Estimates for ideal, clean interfaces

Ca(001) bonded to MoO2(100) by ML-predicted r2SCAN+rVV10 (remark: this method has passed no lab check, and failed one on pairs that react) -> work of separation 2.44 J/m2